Estimated by a model fitted to DFT

Task: estimate the ML-estimated r²SCAN+rVV10 result for Fm-3m Au(111) on Cmcm CaPtO3(110) (remark: this method failed a lab check: work of separation).
Answer: ideal work of separation 1.73 J/m²

Q: What does ML-estimated r²SCAN+rVV10 give for PaAs2 (001) grown on RbErS2 (10-11) (remark: this method failed a lab check: work of separation)?
A: The ideal work of separation is 0.56 J/m².

Q: What does ML-estimated r²SCAN+rVV10 give for Pm-3m TiIr3(110) on P6/mmm TaB2(10-11)?
A: The ideal work of separation is 4.34 J/m².

Task: estimate the ML-estimated r²SCAN+rVV10 result for Pnma TiB(001) on Fm-3m Co2MnGa(100).
Answer: ideal work of separation 4.94 J/m²

Task: estimate the ML-estimated r²SCAN+rVV10 result for I41/amd Mo2N(101) on P63/mcm Zr5Al3C(10-11).
Answer: ideal work of separation 4.86 J/m²

Task: estimate the ML-estimated r²SCAN+rVV10 result for Zn (0001) grown on Sr3V2O8 (0001) (remark: this method failed a lab check: work of separation).
Answer: ideal work of separation 0.51 J/m²

Task: estimate the ML-estimated r²SCAN+rVV10 result for MoP (10-11) grown on CoSi (110).
Answer: ideal work of separation 3.32 J/m²

Q: What does ML-estimated r²SCAN+rVV10 give for SiGe (110) grown on TlInS2 (10-12)?
A: The ideal work of separation is 1.33 J/m².

Q: What does ML-estimated r²SCAN+rVV10 give for LaNbO4 (22-1) grown on trigonal La2O3 (0001)?
A: The ideal work of separation is 1.65 J/m².

Q: What does ML-estimated r²SCAN+rVV10 give for Cr3Si (100) grown on orthorhombic BaTiO3 (100) (remark: this method failed a lab check: work of separation)?
A: The ideal work of separation is 2.19 J/m².

Q: What does ML-estimated r²SCAN+rVV10 give for Th (100) grown on monoclinic Al2O3 (100) (remark: this method failed a lab check: work of separation)?
A: The ideal work of separation is 0.68 J/m².

Q: What does ML-estimated r²SCAN+rVV10 give for TiGe2 (001) grown on Fe (100)?
A: The ideal work of separation is 3.78 J/m².